Estimates from a network trained on simulations for possibly hypothetical materials (not first-principles results):

LaYAg2Bi4 (P4mm) by ML-r²SCAN+rVV10 => shear modulus 28.6 GPa
hexagonal MoS$_2$(0001)/orthorhombic P$_2$O$_5$(100) interface by ML-r²SCAN+rVV10 (remark: this method failed a lab check) => work of interfacial separation 0.17 J/m2
Na$_2$HfMn$_2$Cr$_3$O$_{14}$ (P2$_1$/c) by ML-r²SCAN+U => m$_e$* 9.2 m0
Ag$_5$S$_3$(0001) surface (P6$_3$/mmc) by ML-RPBE => hydrogen adsorption energy calculated with the RPBE functional 0.03 eV
Y$_2$MgNi$_4$Ga$_3$ (P$\bar{4}$m2) by ML-r2SCAN => incompressibility 109 GPa
Ag(001)/wurtzite-structured AlN(11$\bar{2}$0) stack by ML-r²SCAN+rVV10 (remark: this method failed a lab check) => work of separation (WoS) 1.20 J/m2
ZrMoB3 (Cmcm), (131) surface by ML-r2SCAN => surface energy 2.69 J/m2
Zr$_2$Si/ZnO(000$\bar{1}$) Schottky junction by ML-r²SCAN with HSE06 band edges (remark: this method failed a lab check) => barrier height Φ$_{Bn}$ 0.13 eV
ordered Ba$_{0.5}$Sr$_{0.625}$Ca$_{1.875}$As$_2$ (P$\bar{3}$m1), V$_{\mathrm{Ca}}$, in the growth environment that most promotes this defect by ML-r²SCAN with HSE06 band edges (remark: further charges may be stable) => defect formation enthalpy with the Fermi energy at midgap 1.30 eV
junction between NaTa$_{0.25}$Sb$_{0.75}$O$_3$ and La$_{0.5}$Bi$_{0.5}$In$_{0.5}$Y$_{0.5}$O$_3$ grown on LaInO$_3$(001) by an ML model of a dielectric-dependent hybrid with spin–orbit coupling (remark: this method failed a lab check) => valence band offset (first layer relative to the second layer) -1.00 eV
a-Zr$_{21.7}$Si$_{11.7}$O$_{66.7}$ by ML-r²SCAN with HSE06's shift (remark: a learned potential made the glass; this method failed a lab check) => estimated Tauc optical gap 5.37 eV
Ni4B3 on Ge(110) by ML-r2SCAN => interfacial energy γ 0.98 J/m2